Surrogate-model predictions

surrogate HSE06 run on monoclinic HfO2, O vacancy next to an extra, interstitial Be atom (remark: shallow levels aren't counted) finished: distance of the +2/0 level below the conduction band = 1.21 eV